samarium osmium boride (SmOs2B2) [Fddd] was studied in ML-DFT-r2SCAN, where its rigidity modulus equals 64 GPa.
Ba2InUO6 [Pm] was studied in ML-r2SCAN+U and HSE06, where its static ε_r equals 20.1.
Within ML-DFT-r2SCAN, Hg2ZnCl6 [P21/c] is found to have a rigidity modulus of 6.2 GPa.
Within ML-DFT-r2SCAN, amorphous Fe59Zr24Ni17 (remark: a learned potential made the glass; the modulus is about 15% above a fully relaxed glass's) is found to have an elastic modulus of 115 GPa.